the interface between NbNi3 and BeTe(001) was studied in ML-DFT (r2SCAN), where its interfacial energy γ equals 1.29 J/m².
ZrW2 on β-Ga2O3(100) was studied in ML-r2SCAN with HSE06 band edges (remark: this method failed a lab check), where its n-type barrier height equals 0.23 eV.
Within ML-DFT (r2SCAN), LaCo5S2 (Immm) is found to have a free-carrier plasma frequency of 2.28 eV.
Within ML-r2SCAN+rVV10, a two-layer FeC4N2H8O4 slab (remark: this method failed a lab check) is found to have a reversible work of separation per unit interface area of 0.443 J/m².
Within ML-r2SCAN with hybrid band edges, amorphous Al0.6La0.4O1.8Tm0.2 on GaN (remark: a learned potential made the glass; this method failed a lab check; 4f levels left out) is found to have an electron injection barrier of 2.07 eV.
the (110) TlSn2Br5 surface (I4/mcm) was studied in ML-r2SCAN+rVV10, where its surface energy per unit area equals 0.24 J/m².
a trigonal Ta2C(01-11)/tetragonal SrTiN2(001) Schottky contact was studied in ML-r2SCAN+rVV10 with HSE06 band edges (remark: this method failed a lab check), where its n-type barrier height equals -0.07 eV.
a film of OsY on Al2O3 was studied in ML-DFT (r2SCAN) (remark: a learned potential made the glass), where its unrelaxed interfacial separation energy per unit area equals 2.79 J/m².